Approximate values from a learned model for possibly hypothetical materials (not simulated directly).

Crystal & Space group & Theory & Result \\
\hline
Pt4Ta5O18 & P42/mnm & ML-DFT-r2SCAN & modulus of elasticity in tension 216 GPa \\
CaMgSbSc & No. 216 & ML-DFT-r2SCAN & imaginary part of the dielectric constant due to interband transitions at 1 eV 20 \\
SrPd2Ge2 & No. 164 & ML-DFT-r2SCAN & reflectance at 650 nm 58 % \\
NiHgTe2MoW & No. 12 & ML-r2SCAN+rVV10 & elastic tensor component C66 30 GPa \\
Cd(NH3)2Cl2 & No. 74 & ML-r2SCAN+rVV10 shifted to the HSE06 gap & constringence 45 \\
Mg4PdIn2 & Cmmm & ML-DFT-r2SCAN & visible light transmittance of a 10 nm film 20 % \\
Mn2GaAsS5 & P-1 & ML-r2SCAN + SOC & spin-splitting parameter α of the valence band 0.000 eV Å \\
ScMoO4 & No. 141 & ML-DFT-r2SCAN & saturation magnetic polarisation J_s 0.11 T \\
Mg2In2S5 & No. 164 & ML-DFT-r2SCAN & effective longitudinal optical phonon frequency 37 meV \\
Zr3PtZn2 & No. 123 & ML-DFT-r2SCAN & −ε′/ε″ (633 nm) 0.2 \\
BaAcMnS4 & No. 2 & ML-r2SCAN shifted to the HSE06 gap & photovoltaic efficiency limit of a 0.5 μm film from direct optical transitions 27 % \\
Ca3SnPF7 & No. 162 & ML-DFT-r2SCAN & elastic tensor component C13 40 GPa \\